Neural-network predictions for known or invented materials

When the a-SiO₂/a-HfO₂ interface with Lu–W oxide interlayer (cation ratio 50:50) is calculated with ML-r²SCAN (remark: a learned potential made the glass; this method failed a lab check; the HfO2 is largely crystalline), the shift in threshold voltage is -0.10 V.
We ran ML-r2SCAN+U on Cu₂MnHf₂O₈ (Cmce) (remark: without LO-TO splitting) and found that its maximum zone-center phonon frequency (no LO-TO splitting) is 753 1/cm.
We ran ML-r2SCAN+rVV10 on the (103) face of Ga₄Al (Immm) and found that its workfunction is 4.2 eV.
We ran ML-r2SCAN+rVV10 on Sr₃NBr₃ (P2₁/m) and found that its G-modulus is 18 GPa.
When the (0001) surface of TaHfSnC (P-3m1) is calculated with an ML model of the study of adsorption in HSE06+D4 (starting from r2SCAN's structures), the HSE06-D4 adsorption energy of COOH is -2.8 eV.
When interstitial phosphorus (Pᵢ) diffusion in RbAlP (C2/m) (path: the easiest) is calculated with ML-HSE06 on a learned potential's paths, the migration energy is 0.7 eV.
We ran ML-r²SCAN on ScTa3C4 (P-3m1) and found that its G-modulus is 206 GPa.
We ran ML-r2SCAN+rVV10 with HSE06 band edges on ZrC(100) [Fm3̄m] deposited on AgGaS₂(101) [I4̄2d] (remark: this method failed a lab check) and found that its Schottky barrier Φ_n is 1.1 eV.
We ran ML-r2SCAN+U, with HSE06's ε∞ on BaSn₂O₄ (Pnnm) and found that its static relative permittivity is 11.
We ran ML-r2SCAN+rVV10 on the (210) face of P₂O₃ (phosphorus(III) oxide) (P4̄2₁c) and found that its ionization energy is 6.4 eV.
We ran ML-r²SCAN on TiPdAl₂ (I4̄m2) and found that its predicted band gap E_g is 0.0 eV.
When the (211) face of spinel magnesium indium selenide is calculated with ML-r2SCAN+rVV10, the surface energy γ is 0.6 J m⁻².
We ran ML-r2SCAN+rVV10 on Ni(001) deposited on Mo-terminated Mo₃Si(110) (remark: this method failed a lab check) and found that its work of interfacial separation per unit area is 4.8 J m⁻².
When the (001) face of Zr₃Se₂ (I4/mmm) is calculated with ML-r2SCAN+D4, the workfunction is 4.1 eV.
When Sr₃Si₂P₄ (P2₁/c) is calculated with ML-r2SCAN+rVV10, the predicted band gap E_g is 1.3 eV.
We ran an ML model of the study of a defect (r2SCAN, against HSE06's band edges) on Co on Ga's site in CuBe2GaTe4 (I-42m) (remark: further charges may be stable) and found that its defect formation energy (DFE) with E_F at the center of the band gap, under defect-favoring growth conditions is 0.2 eV.